Estimates, from a fitted model

# ML-estimated band gap [eV]; ML-estimated thermal conductivity k [W/(m K)]; ML-estimated formation enthalpy [eV/at.]; ML-estimated highest phonon frequency [cm⁻¹]; ML-estimated temperature of fusion [K]
P63mc Li0.1Zn0.7Sn1.3Ga0.9As3 is 0.82 3.0 -0.26 313 1025
S0.92Se0.08C is 2.76 4.1 0.39 1513 425
Sr2Co0.47Nb0.53O4 is 2.13 1.4 -2.9 719 1979
K1.9Rb0.1Sb4S7 is 1.88 1.0 -0.61 340 783
K3Li6Nb2Te3S22 is 1.96 1.0 -0.9 474 810
Dy4InSbS9 is 2.02 0.72 -1.7 369 1480
Ag2HgS4Sn is 1.38 0.72 -0.30 351 1104
Cd4GeS6Co0.0049Mn0.0001 is 2.50 1.6 -0.68 380 1310
Bi1.96Y0.04S3O12 is 4.23 1.7 -1.5 1224 917
Sn0.7In0.3O1.9091 is 3.51 23 -2.0 761 2005
AgGa0.05In0.95Te2 is 1.01 1.4 -0.29 181 1006
TaIn0.95Ni0.05O4 is 4.63 5.3 -2.6 846 2024
Sr2H3I0.8F0.2 is 3.19 2.0 -1.1 1064 1180
Y5C2Br9 is 1.46 1.4 -1.8 579 1163
Rb2ZrS3 is 2.44 1.2 -1.7 388 1269
GeTe0.9Se0.1 is 0.65 1.3 -0.21 167 849
P21/c Ba2Bi2S3O2 is 1.82 0.9 -1.7 580 1305
CuSb(NbSe3)2 is 0.74 1.4 -0.67 282 1190
I41cd Ce8In2S15 is 1.73 1.1 -2.1 320 1831
RbP0.05Nb0.95Se2O7 is 3.95 1.3 -1.7 958 1018
La4TiSe4O4 is 0.51 1.5 -2.9 550 1838
ZnCu0.6Mn1.4O4 is 1.56 4.2 -1.7 651 1518
Na0.1K0.9Ag2PS4 is 2.91 0.48 -0.59 538 969
AlTlTe3 is 0.97 0.53 -0.40 356 856